Estimated by a model fitted to DFT

Within ML-predicted r2SCAN+rVV10, Al(001) on KCl(001) (remark: this method failed a lab check: a work of adhesion's change between two substrates) is found to have a work of interfacial separation per unit area of 0.27 J/m2. Within ML-predicted r2SCAN+rVV10, Ru(10-11) [P6₃/mmc] grown on In(110) [I4/mmm] is found to have an interface separation energy of 3.02 J/m2.